Surrogate-model predictions

compound; space group; system; functional; result
HfZrO4; Pc; complex of substitutional fluorine on the oxygen sublattice and a rhenium atom occupying a zirconium site, an ordered alloy; estimated HSE06; binding energy (positive if they attract) (F_O(+1) + Re_Zr(-2) → F_O–Re_Zr(-1)) 0.48 eV
polar orthorhombic HfO2; -; arsenic in place of one oxygen atom paired with a Ca_Hf substitution; ML-predicted HSE06; binding energy evaluated at the conduction band's bottom -0.35 eV
4H-SiC; P63mc; H interstitial with one Cr atom in an interstitial position as its nearest neighbour; ML-predicted HSE06; binding energy (positive if they attract) (Cr_i(+1) + H_i(-1) → Cr_i–H_i(0)) 1.54 eV
alpha-quartz SiO2; P3221; P in place of one Si atom paired with substitutional Zn on the Si sublattice; ML-HSE06; energy gain upon P_Si(+1) + Zn_Si(-2) → P_Si–Zn_Si(-1) 2.47 eV
hafnon, HfSiO4; -; Cd on the Hf site next to an Y atom occupying a Hf site; ML-HSE06; energy gain upon Cd_Hf(+1) + Y_Hf(0) → Cd_Hf–Y_Hf(+1) 0.35 eV
anatase TiO2; -; Al_Ti-Sn_Ti complex; ML-HSE06; charge-conserving binding energy for Al_Ti(0) + Sn_Ti(0) → Al_Ti–Sn_Ti(0) 0.08 eV
bixbyite Y2O3; -; H interstitial next to Ti on the Y sublattice; surrogate HSE06; defect-pair binding energy for Ti_Y(+1) + H_i(+1) → Ti_Y–H_i(+2) 0.2 eV
crystalline InGaZnO4, with Ga and Zn ordered in rows; -; W atom occupying an In site next to Y on the Ga site; estimated HSE06; binding energy (positive if they attract) (between neutral defects) 0.12 eV
diamond; -; lithium interstitial next to a lithium atom at an interstitial site; ML-predicted HSE06; binding energy (positive if they attract) (between neutral defects) 3.14 eV
wurtzite AlN; -; Fe replacing an Al atom next to a Mg_Al substitution; ML-estimated HSE06; Fermi-level-dependent binding energy at the conduction band's bottom -0.5 eV
bixbyite In2O3; Ia-3; S on the O sublattice with the Ag-on-In substitution as its nearest neighbour; ML-estimated HSE06; binding energy for all-neutral constituents 2.86 eV
m-ZrO2; -; nearest-neighbor pair of a Cr_i interstitial and substitutional Be on the Zr sublattice; ML-estimated HSE06; binding energy (positive if they attract) (Be_Zr(-2) + Cr_i(0) → Be_Zr–Cr_i(-2)) 1.09 eV